Estimates, from a fitted model

For each compound: ML-estimated bandgap [eV]; ML-estimated heat of formation [eV per atom]; ML-estimated bulk modulus K [gigapascals]; ML-estimated melting temperature T_m [kelvin]; ML-estimated tensile modulus [GPa]
AlGeAg₉C₃Cl₂O (space group P2₁/c, monoclinic) is 1.70 -0.02 61 1000 51
AlAs0.89Sb0.11 is 1.91 -0.55 72 1700 100
Ag₆Hg₃As₄S₁₂ is 2.05 -0.18 34 810 35.1
BaBiKSe₃ is 1.28 -1.28 26 1200 39.2
Pr₂HgS₄ (space group Fd-3m, cubic) is 1.85 -1.74 70 1600 60
Cs₂Ag₀.₀₈Na₁.₉₂IrO₄ is 1.11 -1.45 39 1100 46.7
BaC₂O₆ is 6.09 -1.91 42 910 43.0
ScCu₀.₄Ag₀.₆As₂Se₆ is 1.07 -0.56 34 910 40.2
Tl2Cd3Se4 is 1.70 -0.56 30 1000 35.8
Mg₀.₇Ca₀.₃Al₂S₄ is 4.09 -1.52 61 1400 83
KCdBr₃ is 4.05 -1.48 20 700 24.4
LaAgSiSe₄ is 2.45 -1.14 43 1300 53
Sc₆.₅In₀.₅BCl₁₂ is 0.96 -2.09 37 1100 46.3
Sb4Pb7S13 is 1.37 -0.41 31 950 37.5
Co2Te2In4Ir is 0.22 -0.25 75 1100 94
Dy₂Sn₂Se₇ is 1.03 -1.17 51 1300 61
Li₂Ba₄SiSn₃S₁₃ is 2.82 -1.44 33 1300 42.4
Sm2Te2S2O13 is 4.48 -2.13 51 1100 65
Li2Ce4C2S5N4 is 2.56 -1.60 65 1600 85
MnPS₀.₄₂Se₂.₅₈ is 2.43 -0.53 34 1100 43.7
Ag₃Sn₂BAu₂S₈ is 1.49 -0.30 46 950 37.7
YKO₄ is 4.65 -2.13 59 1300 69
SrAl2As2O8F2 is 5.61 -2.74 90 1500 133
GaAs₀.₈Sb₀.₂ is 0.96 -0.36 70 1300 103
Er₀.₂Sm₁.₈O₃ is 4.93 -3.78 140 2500 157
Tl₂Sn₂Hg₃S₈ is 2.12 -0.39 26 830 32.2
Ca₀.₈Ba₀.₂MnGe₂O₆ is 3.40 -2.34 100 1500 116
Hg₃PSe₄Br (space group P6₃mc, hexagonal) is 2.26 -0.29 29 750 31.8
Cu₀.₀₃Zn₀.₉₇Fe₂Se₄ is 0.48 -0.51 46 1100 49.3
AlInS₃ is 2.85 -1.06 37 1200 49.9
Al₀.₃₅Ga₀.₆₅N is 4.14 -1.05 200 2300 294
BaZnSe₂ is 2.68 -1.59 44 1500 61